# Estimates from a network trained on simulations (not calculations)

formula; symmetry; method; result
AgFe15Ni16; #225; ML-r2SCAN meta-GGA; magnitude of the spin polarization at the Fermi level 67 %
In2NP; #122; ML-r2SCAN meta-GGA; maximum e_31,f 0.19 C/m²